Approximate values from a learned model for materials that may not exist (not calculations):

According to ML-r²SCAN, MgBPZrOx glass (Mg:B:P:Zr = 64:17:12:7) (remark: a learned potential made the glass) has a zero-frequency dielectric constant of 9.
According to ML-r²SCAN, amorphous Ni54Mg46 oxide (remark: a learned potential made the glass) has a zero-frequency dielectric constant of 11.
At the ML-r²SCAN level, SiBSrOx glass (Si:B:Sr = 52:26:22) (remark: a learned potential made the glass) shows a zero-frequency dielectric constant of 6.1.
According to ML-r²SCAN, amorphous In31Zn30Sn20Si19 oxide (remark: a learned potential made the glass) has a zero-frequency dielectric constant of 13.
At the ML-r²SCAN level, Ga–B–N–H glass (13 at.% Ga, 67 at.% B, 5 at.% N and 15 at.% H, density 2.358 g/cm³) (remark: a learned potential made the glass) shows a zero-frequency dielectric constant of 15.
According to ML-r²SCAN, Hf–Si–As–Se glass (44 at.% Hf, 5 at.% Si, 30 at.% As and 21 at.% Se) (remark: a learned potential made the glass) has a zero-frequency dielectric constant of 18.
According to ML-r²SCAN, amorphous In37Mg26Sn19Ga18 oxide (remark: a learned potential made the glass) has a zero-frequency dielectric constant of 14.
According to ML-r²SCAN, FeN glass (atomic ratio Fe:N = 30:70, density 2.305 g/cm³) (remark: a learned potential made the glass) has a zero-frequency dielectric constant of 15.
At the ML-r²SCAN level, amorphous Pb58Ta42 oxide (remark: a learned potential made the glass) shows a zero-frequency dielectric constant of 22.
According to ML-r²SCAN, Ga-Zn-O-N glass (cation ratio Ga:Zn = 77:23, N/(N+O) = 0.16) (remark: a learned potential made the glass) has a zero-frequency dielectric constant of 12.
At the ML-r²SCAN level, amorphous Al65Ta21La14 oxide (remark: a learned potential made the glass) shows a zero-frequency dielectric constant of 13.
At the ML-r²SCAN level, amorphous Al60Zr17Ti15Si8 oxide (remark: a learned potential made the glass) shows a zero-frequency dielectric constant of 12.